Estimated by a model fitted to DFT

* theta-Al2O3, vacancy-manganese pair (Va_{Al}–Mn_{i}): estimated hybrid DFT (HSE06) pairing energy for neutral pair from neutral constituents (isolated defects minus complex) 9.04 eV
* Si, aluminum substitutional adjacent to a vanadium substitutional: ML-hybrid DFT (HSE06) pairing energy for neutral pair from neutral constituents (isolated defects minus complex) 1.43 eV
* wurtzite GaN (P63mc), interstitial Ga next to interstitial Li: estimated hybrid DFT (HSE06) pairing energy for Ga_{i}^{•} + Li_{i}^{•} + 2 e⁻ ⇌ (Ga_{i}–Li_{i})^{×} (isolated defects minus complex) 0.39 eV
* monoclinic HfO2, arsenic-nitrogen pair (AsHf–NO): ML-hybrid DFT (HSE06) pairing energy for As_{Hf}′ + N_{O}′ ⇌ (As_{Hf}–N_{O})′′ (isolated defects minus complex) 0.07 eV
* aluminum nitride AlN, carbon-phosphorus pair (CN–PN): estimated hybrid DFT (HSE06) pairing energy for neutral pair from neutral constituents (isolated defects minus complex) 0.54 eV
* Ge, boron-yttrium pair (BGe–YGe): ML-predicted hybrid DFT (HSE06) pairing energy for Fermi level in the middle of the gap (isolated defects minus complex) 0.14 eV
* 4H-SiC (P63mc, no. 186), titanium-lithium pair (Ti_{C}–Li_{i}): surrogate hybrid DFT (HSE06) pairing energy for Ti_{C}′ + Li_{i}^{•} ⇌ (Ti_{C}–Li_{i})^{×} (isolated defects minus complex) 1.31 eV
* zinc telluride ZnTe, fluorine-nitrogen pair (F_{Te}–N_{i}): surrogate hybrid DFT (HSE06) pairing energy for Fermi level at the conduction band minimum (isolated defects minus complex) 0.56 eV
* beta-Si3N4, zinc-lithium pair (Zn_{Si}–Li_{i}): estimated hybrid DFT (HSE06) pairing energy for neutral pair from neutral constituents (isolated defects minus complex) 5.55 eV
* gallium arsenide GaAs, magnesium-titanium pair (MgGa–TiGa): estimated hybrid DFT (HSE06) pairing energy for Mg_{Ga}′ + Ti_{Ga}^{•} ⇌ (Mg_{Ga}–Ti_{Ga})^{×} (isolated defects minus complex) 0.34 eV
* indium gallium zinc oxide InGaZnO4 (P2/m, no. 10), niobium-titanium pair (NbZn–TiIn), modeled as an ordered alloy: ML-predicted hybrid DFT (HSE06) pairing energy for Fermi level in the middle of the gap (isolated defects minus complex) -0.62 eV
* bixbyite In2O3 (Ia-3, no. 206), tin-nickel pair (Sn_{In}–Ni_{i}): surrogate hybrid DFT (HSE06) pairing energy for Sn_{In}^{•} + Ni_{i}^{•} ⇌ (Sn_{In}–Ni_{i})^{••} (isolated defects minus complex) -0.47 eV
* h-BN (P63/mmc), Ge on B's site next to a vacancy of N: ML-predicted hybrid DFT (HSE06) pairing energy for Ge_{B}′ + Va_{N}′ ⇌ (Ge_{B}–Va_{N})′′ (isolated defects minus complex) 3.23 eV
* ordered Hf0.5Zr0.5O2 (Pc, no. 7), nitrogen-yttrium pair (NO–YZr), modeled as an ordered alloy: surrogate hybrid DFT (HSE06) pairing energy for N_{O}′ + Y_{Zr}′ ⇌ (N_{O}–Y_{Zr})′′ (isolated defects minus complex) -0.38 eV
* alpha-quartz SiO2 (P3221), Zn on Si's site next to interstitial Be: ML-estimated hybrid DFT (HSE06) pairing energy for Zn_{Si}′′ + Be_{i}^{•} ⇌ (Zn_{Si}–Be_{i})′ (isolated defects minus complex) 3.21 eV
* tetragonal SnO, zirconium-vacancy pair (ZrSn–VSn): estimated hybrid DFT (HSE06) pairing energy for neutral pair from neutral constituents (isolated defects minus complex) 0.27 eV
* zinc-blende Si0.5Ge0.5 (F-43m, no. 216), beryllium-oxygen pair (BeSi–OSi), modeled as an ordered alloy: ML-predicted hybrid DFT (HSE06) pairing energy for neutral pair from neutral constituents (isolated defects minus complex) 1.87 eV
* m-ZrO2, boron-carbon pair (B_{Zr}–C_{i}): estimated hybrid DFT (HSE06) pairing energy for B_{Zr}′ + C_{i}^{×} ⇌ (B_{Zr}–C_{i})′ (isolated defects minus complex) 2.29 eV
* rutile SnO2 (P42/mnm, no. 136), silicon-tantalum pair (SiSn–TaSn): ML-hybrid DFT (HSE06) pairing energy for Si_{Sn}^{•} + Ta_{Sn}^{•} ⇌ (Si_{Sn}–Ta_{Sn})^{••} (isolated defects minus complex) -0.07 eV
* diamond (C), sulfur-nitrogen pair (S_{C}–N_{i}): estimated hybrid DFT (HSE06) pairing energy for S_{C}^{•} + N_{i}^{×} ⇌ (S_{C}–N_{i})^{•} (isolated defects minus complex) 3.43 eV
* zinc-blende InP (F-43m), Cd on In's site next to interstitial Ni: estimated hybrid DFT (HSE06) pairing energy for Cd_{In}′ + Ni_{i}^{••} ⇌ (Cd_{In}–Ni_{i})^{•} (isolated defects minus complex) 0.87 eV
* hexagonal La2O3 (P-3m1), C on La's site next to Mn on La's site: ML-estimated hybrid DFT (HSE06) pairing energy for neutral pair from neutral constituents (isolated defects minus complex) 2.95 eV
* wurtzite BeO (P63mc, no. 186), nitrogen-nitrogen pair (N_{O}–N_{i}): ML-estimated hybrid DFT (HSE06) pairing energy for N_{O}′ + N_{i}^{×} ⇌ (N_{O}–N_{i})′ (isolated defects minus complex) 0.89 eV
* zinc oxide ZnO, beryllium-magnesium pair (BeZn–MgZn): ML-estimated hybrid DFT (HSE06) pairing energy for Be_{Zn}^{•} + Mg_{Zn}^{×} ⇌ (Be_{Zn}–Mg_{Zn})^{•} (isolated defects minus complex) 0 eV
* cubic Sc2O3, selenium-vacancy pair (SeO–VSc): ML-estimated hybrid DFT (HSE06) pairing energy for Se_{O}^{×} + Va_{Sc}′′′ ⇌ (Se_{O}–Va_{Sc})′′′ (isolated defects minus complex) 1.29 eV
* beta-Ga2O3 (C2/m), I on O's site next to interstitial H: estimated hybrid DFT (HSE06) pairing energy for I_{O}^{•} + H_{i}^{•} ⇌ (I_{O}–H_{i})^{••} (isolated defects minus complex) -0.32 eV
* 2H-WSe2, zirconium-chlorine pair (Zr_{W}–Cl_{i}): estimated hybrid DFT (HSE06) pairing energy for Zr_{W}′′ + Cl_{i}^{•} ⇌ (Zr_{W}–Cl_{i})′ (isolated defects minus complex) 1.39 eV
* rutile GeO2, arsenic at the oxygen position adjacent to interstitial vanadium: ML-hybrid DFT (HSE06) pairing energy for Fermi level at the valence band maximum (isolated defects minus complex) -2.78 eV
* bixbyite Y2O3, aluminum-carbon pair (AlY–CO): surrogate hybrid DFT (HSE06) pairing energy for neutral pair from neutral constituents (isolated defects minus complex) 1.39 eV